Rough figures, taken from calculations and perturbed at random

In in interstitial configuration [+1] in La2O3 (space group P-3m1) (hexagonal) was studied in approximate r2SCAN, where its energy barrier for diffusion (excluding formation) (within the (0 0 1) plane) equals 0.76 eV.

Substitutional Be on the Y sublattice diffusing with a Y vacancy in the -4 charge state in Y2O3 (bixbyite) was studied in approximate r2SCAN (remark: The guest and the vacancy have formal charges of one sign, so they may repel, and be kept together only by the definition), where its migration enthalpy (in all three dimensions) equals 2.18 eV.

Mo substituting Ti and migrating via a Ti vacancy in TiN (rock-salt) was studied in approximate r2SCAN (remark: The test that the top is a first-order saddle didn't settle), where its rate-limiting migration barrier (in all three dimensions) equals 4.27 eV.

Diffusing Ag interstitials in the +2 charge state in ZrO2 (monoclinic, unpaired electrons: 1) was studied in approximate r2SCAN, where its rate-limiting migration barrier (in all three dimensions) equals 1.7 eV.

Migration of interstitial Ti in HfO2 (space group P21/c) (monoclinic, charge +2) was studied in approximate r2SCAN (remark: If the spin changes on the way, to 2 unpaired electrons, the barrier in r2SCAN could be as low as 2.66 eV; If the spin changes on the way, to 2 unpaired electrons, the barrier in HSE06 could be as low as 2.61 eV), where its energy barrier for diffusion (excluding formation) (along [1 0 1]) equals 3.06 eV.

Within approximate HSE06, Si migration by the interstitial mechanism in Al2O3 (space group C2/m) (θ-phase, charge +4) (remark: In r2SCAN a form with the displaced host atom further from the guest, or the host further rearranged, lies up to 0.2 eV below the lowest compact form) is found to have a migration barrier (along [0 1 0]) of 1.68 eV.

Hf in interstitial configuration carrying total charge +4 in crystalline InGaZnO4, with Ga and Zn ordered in rows was studied in approximate r2SCAN (remark: In r2SCAN a form with the displaced host atom further from the guest, or the host further rearranged, lies up to 0.9 eV below the lowest compact form), where its diffusion barrier (along [0 1 0]) equals 1.7 eV.

Interstitial Ag diffusion in YF3 (space group Pnma) (orthorhombic, charge 0, unpaired electrons: 1) was studied in approximate r2SCAN, where its migration enthalpy (along [0 1 0]) equals 0.68 eV.

Within approximate r2SCAN, Fe interstitial with charge 0 in AlAs (space group F-43m) (zinc-blende, unpaired electrons: 2) is found to have a migration enthalpy (in all three dimensions) of 0.22 eV.

Be on interstitial sites with charge +2 in α-quartz SiO2 was studied in approximate HSE06, where its diffusion barrier (along [0 0 1]) equals 0.43 eV.

Within approximate r2SCAN, Br interstitial, q = -1 in MoS2 (space group P63/mmc) (bulk 2H) (remark: r2SCAN's barrier changed by -0.31 eV from the smaller supercell to the larger, so it may not be converged in the cell's size) is found to have a migration barrier (within the (0 0 1) plane) of 1.2 eV.

Beryllium migration by the vacancy mechanism in YOF (space group R-3m) (rhombohedral, on Y's site, paired with a vacancy of Y, charge -4) was studied in approximate r2SCAN (remark: The guest and the vacancy have formal charges of one sign, so they may repel, and be kept together only by the definition; The lowest form's or the saddle's largest moves, in the smaller cell and then in HSE06, add up to over 0.8 Å, so HSE06's value is less sure), where its hopping barrier for long-range diffusion (within the (0 0 1) plane) equals 2.46 eV.